Predictions of a model fitted to DFT for real and hypothetical materials

ML-r2SCAN predicts that rhombohedral Cu8SbP3Se8S4 (space group R-3m) has an A^U of 0.36.

ML-HSE06 predicts that rhombohedral AcLiSe2 (space group R-3m) has a predicted Eg^dir of 3.27 eV.

ML-r2SCAN predicts that orthorhombic Fe10Cr5Zn2Sc3 (space group Imma) has a formation enthalpy with spin-orbit coupling of 0.05 eV atom⁻¹.

ML-r2SCAN shifted to the HSE06 gap gives Sr4SnO6 (space group R-3c) a birefringence Δn at long wavelengths of 0.0181.

ML-r2SCAN+rVV10 gives rhombohedral Bi3Ag3SiSe8 (space group R-3m) an elastic tensor component C11 of 96 GPa.

ML-r2SCAN gives monoclinic Zn2Ge2SbP3 (space group C2/m) a hole-polaron mass m_pol of 0.204 mₑ.

ML-r2SCAN+rVV10 gives amorphous Al-Mg-O-N (cation ratio Al:Mg = 73:27, N/(N+O) = 0.55) (remark: a learned potential made the glass) a mean bond distance of 1.917 Å.

ML-r2SCAN+rVV10 shifted to the HSE06 gap gives monoclinic C5H5N5O5 (space group C2/c) an Abbe value of 16.9.

ML-r2SCAN predicts that orthorhombic Ga4PdCoRu2 (space group Amm2) has a R at λ = 450 nm of 44.5 %.

ML-r2SCAN+rVV10, against HSE06's band edges gives interstitial H in CuBS2 (space group I-42d) a trap depth of the deepest defect level, relative to the nearest band edge of 1.18 eV.

ML-r2SCAN+rVV10 with HSE06 band edges gives In-site Mg (MgIn) in orthorhombic InScS3 (space group Cmc2_1) (remark: further charges may be stable) a (1+/0) CTL below the CBM of 2.53 eV.

ML-r2SCAN predicts that orthorhombic RhHfC (space group Cmcm) has a R at λ = 450 nm of 46.0 %.

ML-r2SCAN predicts that orthorhombic Lu5O4F7 (space group Aea2) has a band gap Eg neglecting spin-orbit coupling (r2SCAN) of 5.64 eV.

ML-r2SCAN predicts that a (110) slab of tetragonal InAu2Tm2 (space group P4/mbm) has a direction-averaged surface stress (tensile positive) of 1.02 N/m.

ML-r2SCAN gives triclinic Rb4Si3Sn2W6O28 (space group P-1) a DOS effective mass md* of the conduction band of 7.5 mₑ.

ML-r2SCAN shifted to the HSE06 gap gives Ba4CoO4S (space group P-1) a birefringence Δn at long wavelengths of 0.037.

ML-r2SCAN+U predicts that monoclinic Mo7Mg3O24 (space group P2_1) has a log-log slope of magnetic moment versus volume of 0.02.

ML-r2SCAN predicts that SrMg2ZnF8 (space group P2/m) has a rate of change of the band gap with pressure of 43 meV/GPa.

ML-r2SCAN+rVV10 and r2SCAN predicts that Mg4OSe2S (space group P-4m2) has a maximum g33 over all directions of 93 mV m/N.

ML-r2SCAN shifted to the HSE06 gap predicts that NbTeSeI2 (space group C2/m) has a direct-transition absorption onset at α = 1 × 10⁴ cm⁻¹ of 1.68 eV.

ML-r2SCAN predicts that Ca8Au2Ni (space group R3) has a density of electronic states at εF of 0.648 per eV per atom.

ML-r2SCAN+rVV10 predicts that monoclinic ordered Ba0.2Ca0.8Se (space group C2/m) (at 300 K) has a percentage of κ_lat carried by phonon coherences of 4.3.

ML-r2SCAN predicts that rhombohedral IrIn12Be3Ti2 (space group R-3m) has an ε2^inter(1.25 eV) of 47.1.

ML-r2SCAN gives orthorhombic Pt6Mo2Ga14Sc4Ba (space group Amm2) a modulus of elasticity of 139 GPa.